Estimates, from a fitted model

ML-estimated static relative permittivity:
Ca2MgGe2O7 12.8
Ba3Mg2O8 13.0
Pb3MnNb2O9 81
CsBr0.8I0.2 6.5
K2MnBr4 6.4
SbTiAlO6 20.0
Ho2Zr2O7 34.5
NaNdGeO4 12.1